Task: estimate the ML-r²SCAN+rVV10 with HSE06 band edges result for P42/mnm RuIn3(100) on Cmce Bi2TeO6(010).
Answer: valence band lineup (film measured from the substrate) 2.37 eV